Surrogate-model predictions for real and hypothetical materials (not simulated directly).

MnSe2O5(OH) in bilayer form by ML-r2SCAN+rVV10 (remark: this method failed a lab check) => W_sep 0.347 J/m^2
Pd5B2 on 4H-SiC(000-1) by ML-r2SCAN with HSE06 band edges (remark: this method failed a lab check) => n-type SBH 1.17 eV